* tetragonal CoMn$_{2}$Ge [I$\bar{4}$m2, No. 119]: ML-r2SCAN electronic DOS g(E$_{F}$) 0.392 per eV per atom
* Ba2RhTa3O11 [Cm]: ML-r2SCAN predicted E$_{g}$^dir 1.65 eV
* monoclinic NiAl$_{10}$Mg$_{3}$Sm$_{6}$ [C2/m, No. 12]: ML-r2SCAN resistivity scaling figure of merit ρλ for the best axis 26.5 ×10⁻¹⁶ Ω m²
* tetragonal CrMoW$_{6}$ [P4/mmm, No. 123]: ML-r2SCAN C$_{abs}$/V of a small sphere in water (700–1350 nm) 4.32 μm²/μm³
* orthorhombic Pt$_{3}$Te [Cmcm, No. 63]: ML-r2SCAN Debye characteristic temperature from the first moment of the phonon spectrum 214 K
* tetragonal In$_{2}$Mo$_{3}$ [I4/m, No. 87]: ML-r2SCAN cell volume per atom 18.2 Å³/atom
* tetragonal InCu$_{2}$BSe$_{4}$ [I$\bar{4}$, No. 82], at a temperature of 300 K: ML-r2SCAN frequency below which phonons contribute 50% of κ$_{L}$ 33.0 1/cm
* tetragonal Mg$_{2}$BaF$_{6}$ [P4/mmm, No. 123], (112)-oriented surface: ML-r2SCAN position of filled surface states above the valence band edge 0.57 eV
* cubic InPdHfLi [F$\bar{4}$3m, No. 216]: ML-r2SCAN shifted to the HSE06 gap direct absorption edge (α = 1 μm⁻¹) 1.51 eV
* triclinic Fe$_{2}$AlLi$_{6}$RbTe$_{8}$ [P1, No. 1]: ML-r2SCAN energy offset ΔE to the next same-spin valence band 0.088 eV
* monoclinic Al$_{2}$MgSrO$_{5}$ [P2$_{1}$/c, No. 14]: ML-r2SCAN phonon free energy F$_{ph}$(200 K) 69.3 meV per atom
* YCr2Si2 [I4/mmm]: ML-r2SCAN reflectivity (650 nm) 50.6 %
* Cs8Os3TaNb4O24 [P4/mmm]: ML-r2SCAN largest atom-resolved magnetic moment 1.09 μB
* HgCdBe3Se5 [P21]: ML-r2SCAN+rVV10 predicted E$_{g}$^dir 2.04 eV
* orthorhombic AgMo$_{5}$Sc$_{6}$ [Cmm2, No. 35]: ML-r2SCAN real dielectric function ε$_{1}$(633 nm) -2.0
* triclinic BiSn$_{2}$AgGd$_{6}$S$_{14}$ [P$\bar{1}$, No. 2]: ML-HSE06 optical refractive index 2.64
* monoclinic ZnCuMnP$_{2}$ [P2$_{1}$, No. 4]: ML-r2SCAN d ln M/d ln V 1.44
* triclinic FeNiO$_{2}$ [P1, No. 1]: ML-r2SCAN+U and HSE06 (e$_{31}$,f²/ε)_max 11.71 GPa
* monoclinic Pb$_{2}$KBr$_{5}$ [C2/c, No. 15]: ML-r2SCAN shifted to the HSE06 gap+SOC predicted absorption onset energy minus bandgap 0.084 eV
* tetragonal MgZn$_{4}$Ag$_{3}$Ca$_{2}$ [I4/mmm, No. 139]: ML-r2SCAN reflectivity (450 nm) 75.2 %
* monoclinic Be$_{3}$Cu$_{2}$S$_{5}$ [C2, No. 5]: ML-r2SCANh net magnetic moment μ 0.000 μ_B/atom
* rhombohedral GaRbTe$_{2}$ [R3m, No. 160]: ML-r2SCAN+rVV10 elastic modulus c$_{11}$ 47 GPa
* K6Al33TlN36 [C2/m]: ML-r2SCAN shifted to the HSE06 gap direct absorption edge (α = 1 μm⁻¹) 3.94 eV
* monoclinic C$_{2}$H$_{6}$F$_{4}$SeTe [P2$_{1}$/c, No. 14]: ML-r2SCAN+rVV10 predicted E$_{g}$^dir 3.50 eV